# Output of a DFT surrogate

TaMo2 (114) (I4/mmm)
functional: ML-DFT-r2SCAN
surface energy: 3.34 J/m²